Surrogate-model predictions

Au(001) on YAlO3(100) (orthorhombic perovskite structure) by estimated r²SCAN+rVV10 (remark: this method failed a lab check: a work of adhesion's change between two substrates) -> work of separation 1.01 J m-2
bcc W (110)/GaAs (110) by estimated r²SCAN+rVV10 (remark: this method failed a lab check: work of separation) -> work of separation 2.8 J m-2
ScAl$_{3}$ (100)/YbPd (111) by estimated r²SCAN+rVV10 -> work of separation 3.18 J m-2
Ga(010) on Sr-ended SrMoO3(001) (cubic perovskite structure) by estimated r²SCAN+rVV10 (remark: this method has passed no lab check, and failed one on pairs that react) -> work of separation 1.1 J m-2
Nb$_{2}$C (01$\bar{1}$2) (anti-CdI2 type)–Rh (001) interface by estimated r²SCAN+rVV10 (remark: this method has passed no lab check, and failed one on pairs that react) -> work of separation 4.66 J m-2
SiTe$_{2}$ (0001)/cubic ZnS (110) by estimated r²SCAN+rVV10 (remark: this method failed a lab check: work of separation) -> work of separation 0.2 J m-2
rhombohedral B(01-12) on a cubic K2PtCl6(100) substrate by estimated r²SCAN+rVV10 -> work of separation 0.68 J m-2
Sb$_{2}$TeSe$_{2}$ (0001)/NaScO$_{2}$ (0001) by estimated r²SCAN+rVV10 -> work of separation 0.38 J m-2
P63/mmc Ti(10-10) on Cmcm BaZnOS(110) by estimated r²SCAN+rVV10 (remark: this method failed a lab check: work of separation) -> work of separation 3 J m-2
bcc W (100)/Ti$_{8}$C$_{5}$ (0001) by estimated r²SCAN+rVV10 -> work of separation 5.51 J m-2
Pnma LaInO3(100) on P4/nmm PrOI(001) by estimated r²SCAN+rVV10 -> work of separation 0.29 J m-2
Pt$_{6}$Si$_{5}$ (001)/NbSe$_{2}$ (0001) by estimated r²SCAN+rVV10 -> work of separation 1.67 J m-2